ML estimates for possibly hypothetical materials

Formula; Functional; Contact potential [eV]
Im-3m K(110) on Pm-3m TbMg(110); ML-r2SCAN+rVV10; -1.3